# Values estimated by a neural network for materials that may not exist (not simulated directly)

Task: estimate the ML-r²SCAN result for the tetragonal Sc₅BSe₄ (1 1 0) surface in I4/m.
Answer: surface energy 0.71 J/m2

Task: estimate the ML-r²SCAN+rVV10 result for L12 Ni₃Si(110) on orthorhombic Si₂CN₄(100) (remark: this method failed a lab check).
Answer: work of separation 2.09 J/m²

Task: estimate the ML-r²SCAN with HSE06 band edges result for a carbon substitutional on nitrogen (C_N) in orthorhombic Ba₂Si₅N₈ in Pmn2₁ (remark: further charges may be stable).
Answer: transition level above valence band (0/-1) 1.53 eV

Q: What does an ML model of a dielectric-dependent hybrid + SOC give for a K₀.₅Na₀.₅SbO₃/LaAl₀.₅Sc₀.₅O₃ heterostructure, coherently strained to (001)-oriented Sr₀.₅Ca₀.₅SnO₃ (remark: this method failed a lab check)?
A: The electron barrier from the first layer into the second is 3.95 eV.

Q: What does ML-r²SCAN+rVV10 give for monoclinic Cr₄Zn₁₅S₆O₄₅ in C2/m (remark: without LO-TO splitting)?
A: The highest zone-center phonon frequency is 1154 cm-1.

Q: What does ML-r²SCAN with HSE06 band edges give for CuSe2 on GaSb(110) (remark: this method failed a lab check)?
A: The electron barrier is 0.37 eV.

Task: estimate the ML-r²SCAN+rVV10 with HSE06 band edges result for a missing magnesium atom (v_Mg) in tetragonal ordered MgTe₀.₅Se₀.₅ in I4̄2d (growth conditions giving the lowest defect formation energy) (remark: further charges may be stable).
Answer: formation energy with Fermi level in mid gap 1.81 eV

Q: What does ML-r²SCAN give for monoclinic Ti₈Ca₃S₁₆ in C2/m?
A: The formation energy is -1.78 eV/atom.

Task: estimate the ML-r²SCAN result for triclinic C₁₇H₁₈FeO in P1.
Answer: electronic permittivity 2.97

Q: What does ML-r²SCAN give for monoclinic CaH₂P₄O₁₂ in P2₁/c?
A: The estimated band gap is 6.65 eV.

Task: estimate the ML-BEEF-vdW, on RPBE's structures result for the orthorhombic Nb₁₅HgN₁₆ (1 1 1) surface in Fmm2.
Answer: adsorption energy of CH3 by BEEF-vdW -0.09 eV

Q: What does ML-r²SCAN give for Nb in Au at 450 K?
A: The free energy of segregation to grain boundaries is -0.21 eV.

Q: What does ML-r²SCAN give for melt-quenched amorphous Co–La–B (54 at.% Co, 31 at.% La and 15 at.% B) (remark: a learned potential made the glass; the modulus is about 15% above a fully relaxed glass's)?
A: The Young's modulus is 57 GPa.

Task: estimate the ML model of a dielectric-dependent hybrid + SOC result for a BiScO₃/Ba₀.₅Ca₀.₅Zr₀.₂₅Hf₀.₇₅O₃ heterostructure, coherently strained to (001)-oriented BaSnO₃ (remark: this method failed a lab check).
Answer: hole barrier from the first layer into the second 1.11 eV

Task: estimate the ML-r²SCAN+rVV10 result for ML GaTe supported on NiSi₂(110).
Answer: unrelaxed work of separation 0.34 J/m²

Q: What does ML-r²SCAN give for a neutral Co vacancy in Hf3NbCo8 in P-4m2 (Co-rich)?
A: The formation energy is 1.55 eV.

Task: estimate the ML-r²SCAN+rVV10 result for glassy Ti–Si–N–H (4 at.% Ti, 68 at.% Si, 13 at.% N and 15 at.% H, 2.735 g/cc) (remark: a learned potential made the glass).
Answer: formation energy -0.02 eV/atom

Task: estimate the ML-r²SCAN with HSE06 band edges result for a tin substitutional on yttrium (Sn_Y) in monoclinic Y₂OS₂ in P2₁/c (remark: further charges may be stable).
Answer: transition level above valence band (+1/0) 1.55 eV

Task: estimate the ML-r²SCAN result for crystalline Nb3HfC4 on amorphous Al2O3 with 2 O/nm² between them (remark: a learned potential made the glass).
Answer: unrelaxed work of separation 2.76 J/m²

Task: estimate the ML-r²SCAN+rVV10, quasi-harmonic to first order result for rhombohedral InHgAsS in R3m.
Answer: mean linear thermal expansion at 300 K by r2SCAN 4.2 10⁻⁶/K

Task: estimate the ML-r²SCAN with HSE06 band edges result for hydrogen at an interstitial site (Hᵢ) in hexagonal BaNiO₃ (barium nickelate) in P6₃/mmc (remark: further charges may be stable).
Answer: transition level above valence band (0/-1) 2.85 eV

Q: What does ML-r²SCAN with HSE06 band edges give for interstitial As in Ba3AlSi2Ge6As4 in P63 (remark: further charges may be stable)?
A: The transition level above valence band (0/-1) is 0.42 eV.

Task: estimate the ML-r²SCAN+rVV10 result for glassy Ga-Al-O-N (cation ratio Ga:Al = 80:20, N/(N+O) = 0.5) (remark: a learned potential made the glass).
Answer: density 4.87 g/cm³

Q: What does ML-r²SCAN give for the rhombohedral Tb₂PtB₃N₃Bi (101̄7) surface in R3?
A: The surface energy is 1.18 J/m2.